Surrogate-model predictions

Crystal, Symmetry, Case, Method, Remark, (5+/3+) CTL below the CBM [eV]
o-hafnia, Pca21, carbon at the oxygen position neighboring lutetium at the hafnium position (CO–LuHf), estimated HSE, shallow levels aren't counted, 3.43